# Values estimated by a neural network for real and hypothetical materials (not calculations)

With ML-r2SCAN meta-GGA, we obtain for Sr2Te5F2 (Cmcm) a plasma frequency of 5.7 eV.

With ML-r2SCAN meta-GGA, we obtain for Ca2PdAuAs2 (P-6m2, #187) a plasma frequency of 3.9 eV.

With ML-r2SCAN meta-GGA, we obtain for TbAl2V4Ir5 (P21/m) a plasma frequency of 2.3 eV.

Calculations on YbCr4Al8 (I4/mmm, #139) with ML-r2SCAN meta-GGA yield a plasma frequency of 2.0 eV.